ML-r2SCAN+rVV10 predicts that amorphous Si36W35La29 oxide (remark: a learned potential made the glass) has a formation energy of -2.9 eV/atom.
ML-r2SCAN+rVV10 predicts that non-crystalline Ge24Te71S5 (at.%) (remark: a learned potential made the glass) has a formation energy of 0.1 eV/atom.
ML-r2SCAN+rVV10 predicts that amorphous B41C24Si35 at 2.112 g/cm³ (remark: a learned potential made the glass) has a formation energy of 0.4 eV/atom.
ML-r2SCAN+rVV10 predicts that amorphous Ge34As17Sn17Se32 (remark: a learned potential made the glass) has a formation energy of -0.1 eV/atom.
ML-r2SCAN+rVV10 predicts that non-crystalline Ni17Si54N13H16 (at.%, mass density 2.351 g cm⁻³) (remark: a learned potential made the glass) has a formation energy of -0.2 eV/atom.
ML-r2SCAN+rVV10 gives non-crystalline Sn23As44S33 (at.%) (remark: a learned potential made the glass) a formation energy of -0.1 eV/atom.
ML-r2SCAN+rVV10 gives non-crystalline TiO2–SrO (52 mol% TiO2, 48 mol% SrO) (remark: a learned potential made the glass) a formation energy of -3.4 eV/atom.
ML-r2SCAN+rVV10 predicts that amorphous Si58Pt19Zn13Ti10 oxide (remark: a learned potential made the glass) has a formation energy of -2.6 eV/atom.
ML-r2SCAN+rVV10 gives amorphous Sr62Ca38 oxide (remark: a learned potential made the glass) a formation energy of -2.9 eV/atom.
ML-r2SCAN+rVV10 gives non-crystalline Al2O3–B2O3–SiO2 (29.6 mol% Al2O3, 30.4 mol% B2O3, 40 mol% SiO2) (remark: a learned potential made the glass) a formation energy of -2.9 eV/atom.
ML-r2SCAN+rVV10 gives amorphous Si51Al38Se11 oxide (remark: a learned potential made the glass) a formation energy of -2.9 eV/atom.
ML-r2SCAN+rVV10 gives non-crystalline TiO2–ZrO2–La2O3 (43.8 mol% TiO2, 37.9 mol% ZrO2, 18.3 mol% La2O3) (remark: a learned potential made the glass) a formation energy of -3.6 eV/atom.